Machine-learning estimates, not calculations

Within ML-r2SCAN+rVV10, Ni3S2(21-31) [R32]/KYS2(10-14) [R-3m] (remark: this method failed a lab check: work of separation) is found to have an ideal work of separation of 0.81 J/m2.
Within ML-r2SCAN+rVV10, GeTe(11-20) [R3m]/KTbS2(10-14) [R-3m] is found to have an ideal work of separation of 0.43 J/m2.
Fm-3m Co2MnSn(111) on Fm-3m YH2(111) was studied in ML-r2SCAN+rVV10, where its ideal work of separation equals 2.68 J/m2.
CoAl(110) [Pm-3m]/CdSe(11-20) [P6_3mc] was studied in ML-r2SCAN+rVV10 (remark: this method failed a lab check: work of separation), where its ideal work of separation equals 1.32 J/m2.
Within ML-r2SCAN+rVV10, WC(11-20) [P-6m2]/HoRh(110) [Pm-3m] is found to have an ideal work of separation of 3.67 J/m2.
Within ML-r2SCAN+rVV10, a film of Pt(001) on fluorite-structured BaF2(110) (remark: this method failed a lab check: a work of adhesion's change between two substrates) is found to have an ideal work of separation of 0.54 J/m2.
Within ML-r2SCAN+rVV10, I4/mcm Mo5Si3(110) on R-3m MgCN2(01-12) (remark: this method failed a lab check: work of separation) is found to have an ideal work of separation of 1.12 J/m2.
Within ML-r2SCAN+rVV10, TiGa3(001) [I4/mmm]/Ti3O(0001) [P-31c] is found to have an ideal work of separation of 4.1 J/m2.
Within ML-r2SCAN+rVV10, In(110) [I4/mmm]/Pt(100) [Fm-3m] is found to have an ideal work of separation of 3.85 J/m2.
Fd-3m MgAl2O4(100) on I41/a BaMoO4(001) was studied in ML-r2SCAN+rVV10, where its ideal work of separation equals 1.91 J/m2.
K2HgO2(001) [I4/mmm]/KMgH3(110) [Pm-3m] was studied in ML-r2SCAN+rVV10, where its ideal work of separation equals 0.22 J/m2.
Ti6O(0001) [P-31c]/V(111) [Im-3m] was studied in ML-r2SCAN+rVV10, where its ideal work of separation equals 4.47 J/m2.
Within ML-r2SCAN+rVV10, P6422 TaSi2(10-10) on P-31m Ta2N(0001) is found to have an ideal work of separation of 4.47 J/m2.
BaO2(001) [I4/mmm]/ZnTe(100) [F-43m] was studied in ML-r2SCAN+rVV10, where its ideal work of separation equals 0.45 J/m2.
ZrH2(112) [I4/mmm]/VNi3(112) [I4/mmm] was studied in ML-r2SCAN+rVV10, where its ideal work of separation equals 3.35 J/m2.
Within ML-r2SCAN+rVV10, Pnma ZrPtGe(100) on Pbam Ca2SnO4(010) (remark: this method failed a lab check: work of separation) is found to have an ideal work of separation of 3.64 J/m2.
Within ML-r2SCAN+rVV10, Hf3AlN(021) [Cmcm]/SnS(100) [Pnma] (remark: this method failed a lab check: work of separation) is found to have an ideal work of separation of 2.13 J/m2.
RbAu(110) [Pm-3m]/K2PtCl6(110) [Fm-3m] was studied in ML-r2SCAN+rVV10, where its ideal work of separation equals 0.59 J/m2.
Within ML-r2SCAN+rVV10, PtTe2(0001) [P-3m1]/W(110) [Im-3m] is found to have an ideal work of separation of 2.09 J/m2.
Within ML-r2SCAN+rVV10, HgIn(11-20) [R-3m]/SrS2(001) [I4/mcm] (remark: this method failed a lab check: work of separation) is found to have an ideal work of separation of 0.89 J/m2.
Cd(0001) on Zr-ended CaZrO3(010) (orthorhombic perovskite structure) was studied in ML-r2SCAN+rVV10 (remark: this method failed a lab check: a work of adhesion's change between two substrates), where its ideal work of separation equals 0.68 J/m2.
Within ML-r2SCAN+rVV10, Ir2Si(010) [Pnma]/BaO(100) [Fm-3m] (remark: this method failed a lab check: work of separation) is found to have an ideal work of separation of 0.85 J/m2.
CoB(110) [Pnma]/Co2MnSn(100) [Fm-3m] was studied in ML-r2SCAN+rVV10, where its ideal work of separation equals 4.7 J/m2.
Within ML-r2SCAN+rVV10, CdZnTe2(100) [P-4m2] [zincblende (110)]/CaBr2(110) [Pnnm] is found to have an ideal work of separation of 0.25 J/m2.
Within ML-r2SCAN+rVV10, MnTe(10-12) [P6_3/mmc]/Ca3BN3(110) [P4/mmm] is found to have an ideal work of separation of 0.87 J/m2.
Within ML-r2SCAN+rVV10, IrGe(101) [Pnma]/TiSb2(101) [I4/mcm] is found to have an ideal work of separation of 2.08 J/m2.
Within ML-r2SCAN+rVV10, ThTe(110) [Pm-3m]/Y2Si2O7(110) [C2/m] (remark: this method failed a lab check: work of separation) is found to have an ideal work of separation of 1.08 J/m2.
Within ML-r2SCAN+rVV10, ZrH2(101) [I4/mmm]/Ta5Ge3(101) [I4/mcm] is found to have an ideal work of separation of 2.69 J/m2.
Within ML-r2SCAN+rVV10, CaS(100) [Fm-3m]/CdSiAs2(110) [I-42d] is found to have an ideal work of separation of 0.53 J/m2.
Gd3GaO6(110) [Cmc2_1]/LaAlO3(01-12) [R-3c] was studied in ML-r2SCAN+rVV10, where its ideal work of separation equals 1.79 J/m2.
Na(110) [Im-3m]/YSi2(10-10) [P6/mmm] was studied in ML-r2SCAN+rVV10, where its ideal work of separation equals 1.05 J/m2.
Within ML-r2SCAN+rVV10, I4/mmm WSi2(001) on P63/mmc Os(0001) is found to have an ideal work of separation of 4.75 J/m2.